Every entry in this file is a machine-learned estimate of what the listed functional would return, not a calculated or measured result. Some random noise has been added.

Estimated defect binding energy (pair and separate parts all uncharged, positive means bound) for zinc substituting for Te in the first coordination shell of a single carbon adatom in 1L-MoTe2 (estimated HSE06 hybrid DFT): 1.5 eV.
Using estimated HSE06 hybrid DFT, we find that the pair binding energy (> 0 is attractive) for neutral pair from neutral constituents for a close oxygen Frenkel pair in antiferrodistortive SrTiO3 is about 6.6 eV.
System: Mo_B–Sb_B in zinc-blende boron nitride; functional: estimated HSE06 hybrid DFT; association energy for neutral pair from neutral constituents (positive means attraction): about 0.2 eV.
Method: estimated HSE06 hybrid DFT; property: pair binding energy for neutral pair from neutral constituents (positive means attraction); structure: the (Si_O–W_Ga) defect complex in monoclinic gallium(III) oxide; value: -0.90 eV.
If estimated HSE06 hybrid DFT is used for a defect pair of a substitutional manganese dopant and a substitutional yttrium dopant in carbon (Fd-3m), the resulting binding energy (> 0 is attractive) for neutral defects is about 3.1 eV.
Note on interstitial Au next to interstitial Ti in cubic BAs (F-43m): binding energy (positive if they attract) (between neutral defects) with estimated HSE06 hybrid DFT is about 1.6 eV.
Within estimated HSE06 hybrid DFT, the binding energy (positive if they attract) (between neutral defects) for B on Y's site next to interstitial Al in cubic Y2O3 (Ia-3) comes to about 3.12 eV.
For the vacancy-nitrogen pair (VZn–NS) in zinc-blende ZnS (No. 216), the estimated HSE06 hybrid DFT binding energy of the complex (neutral defects, isolated defects minus complex) is 0.0 eV.
For a fluorine dopant on a tellurium site neighboring a palladium interstitial in zinc telluride (F-43m), the estimated HSE06 hybrid DFT pairing energy (positive means attraction) for neutral pair from neutral constituents is 0.59 eV.
Note on the F_As–Cr_i complex in cubic BAs: binding energy Eb for neutral defects (positive means attraction) with estimated HSE06 hybrid DFT is about 2.1 eV.
Method: estimated HSE06 hybrid DFT; property: pair binding energy (energy released on pairing) for neutral pair from neutral constituents; structure: the complex formed by an Y monovacancy and a Fe interstitial defect (V_Y–Feᵢ) in C-type Y₂O₃; value: 8.20 eV.
At the estimated HSE06 hybrid DFT level, the pairing energy (neutral pair from neutral constituents, positive = bound) for the (Sr_{Hf} + V_{Si}) complex in hafnon (HfSiO₄) is 2.2 eV.
Our estimated HSE06 hybrid DFT estimate of the pair dissociation energy (energy needed to split the neutral pair into isolated neutral defects) for an added molybdenum atom on top of the layer directly beside the ruthenium-on-W substitution in 1L-WSe2 is 3.1 eV.
With estimated HSE06 hybrid DFT, the binding energy (positive if they attract) (between neutral defects) for interstitial Fe next to interstitial Li in alpha-SnO (P4/nmm) is about 0.31 eV.
